According to ML-HSE06, an O interstitial (Oᵢ) in Sr₂Rh₂O₅ (C2/m) (remark: further charges may be stable) has a (+1/0) thermodynamic transition level above the valence band edge of 0.2 eV.
At the ML-r²SCAN with HSE06 band edges level, a Po-on-As substitution (Po_As) in Ca₅Ga₂As₆ (Pbam) (remark: further charges may be stable) shows a (+1/0) thermodynamic transition level above the valence band edge of 0.5 eV.
At the ML-r²SCAN+rVV10 with HSE06 band edges level, a Sn-on-Ga substitution (Sn_Ga) in Ga₂AlSb₃ (I4̄m2) (remark: further charges may be stable) shows a (+1/0) thermodynamic transition level above the valence band edge of 1.1 eV.
According to ML-r²SCAN with HSE06 band edges, a Sc-on-Mg substitution (Sc_Mg) in CuMg₂AlSe₄ (I4̄2m) (remark: further charges may be stable) has a (+1/0) thermodynamic transition level above the valence band edge of 2.1 eV.
At the ML-r²SCAN with HSE06 band edges level, a F-on-O substitution (F_O) in LaSbO₄ (P2₁/c) (remark: further charges may be stable) shows a (+1/0) thermodynamic transition level above the valence band edge of 3.8 eV.
According to ML-r²SCAN with HSE06 band edges, a P-on-Si substitution (P_Si) in SiC (F4̄3m) (remark: further charges may be stable) has a (+1/0) thermodynamic transition level above the valence band edge of 2.2 eV.
At the ML-r²SCAN+rVV10 with HSE06 band edges level, an In-on-Hg substitution (In_Hg) in K₂HgGeSe₄ (Pmn2₁) (remark: further charges may be stable) shows a (+1/0) thermodynamic transition level above the valence band edge of 1.7 eV.
According to ML-r²SCAN with HSE06 band edges, a Cr-on-Mg substitution (Cr_Mg) in ordered Mg₀.₇₅Hg₀.₂₅S (P4̄3m) (remark: further charges may be stable) has a (+1/0) thermodynamic transition level above the valence band edge of 1.5 eV.
At the ML-r²SCAN+rVV10 with HSE06 band edges level, a Ca interstitial (Caᵢ) in SnCa₇Te₈ (R3m) (remark: further charges may be stable) shows a (+1/0) thermodynamic transition level above the valence band edge of 1.6 eV.
At the ML-HSE06 level, an O-site vacancy (V_O) in AlSc₃O₆ (Ia3̄) (remark: further charges may be stable) shows a (+1/0) thermodynamic transition level above the valence band edge of 4.1 eV.
According to ML-r²SCAN with HSE06 band edges, an O-on-As substitution (O_As) in Sr₂Zn₂As₃ (C2/m) (remark: further charges may be stable) has a (+1/0) thermodynamic transition level above the valence band edge of 0.4 eV.
At the ML-r²SCAN with HSE06 band edges level, a Cl-on-S substitution (Cl_S) in Hf₂Ti₆S₃N₈O (P1̄) (remark: further charges may be stable) shows a (+1/0) thermodynamic transition level above the valence band edge of 1.3 eV.
At the ML-HSE06 level, a Li-on-Be substitution (Li_Be) in La₃BeAlS₇ (P6₃) (remark: further charges may be stable) shows a (+1/0) thermodynamic transition level above the valence band edge of 0.4 eV.
According to ML-r²SCAN with HSE06 band edges, F vacancy in C8H6F3NO (P-1) (remark: further charges may be stable) has a (+1/0) thermodynamic transition level above the valence band edge of 1.0 eV.
At the ML-r²SCAN+rVV10 with HSE06 band edges level, a Sr-on-Na substitution (Sr_Na) in Na₂CdTeS (P3m1) (remark: further charges may be stable) shows a (+1/0) thermodynamic transition level above the valence band edge of 1.7 eV.
According to ML-r²SCAN with HSE06 band edges, Sn vacancy in Ca3Ta6Sn4Ge2Ru2Pt (Pc) (remark: further charges may be stable) has a (+1/0) thermodynamic transition level above the valence band edge of 0.6 eV.